Surrogate-model predictions

BiTi8O7 (010) (Cmmm) on top of Ba2PCl (0001) (R-3m) | estimated r2SCAN+rVV10 (remark: this method failed a lab check: work of separation) | work of separation (WoS): 0.69 J/m2
TaB (010) (Cmcm) on top of LaRh (010) (Cmcm) | estimated r2SCAN+rVV10 | work of separation (WoS): 3.13 J/m2
P63mc ZnO(10-10) on Pmc21 InGaN2(010) [wurtzite (10-10)] | estimated r2SCAN+rVV10 | work of separation (WoS): 2.86 J/m2
F-43m CuBr(110) on F-43m GaP(100) | estimated r2SCAN+rVV10 | work of separation (WoS): 0.63 J/m2
Na2PtO2 (010) (Immm) on top of SiC2N4 (100) (Pn-3m) | estimated r2SCAN+rVV10 | work of separation (WoS): 0.76 J/m2
PbTe (100) (Fm-3m) on top of SrMg2Bi2 (10-11) (P-3m1) | estimated r2SCAN+rVV10 | work of separation (WoS): 0.65 J/m2
film of Zn (0001) on W5Si3 (101) (W5Si3 type) | estimated r2SCAN+rVV10 (remark: this method has passed no lab check, and failed one on pairs that react) | interfacial cleavage energy: 2.65 J/m2
YSi2 (101) (I41/amd) on top of TiSi2 (111) (Fddd) | estimated r2SCAN+rVV10 | work of separation (WoS): 2.03 J/m2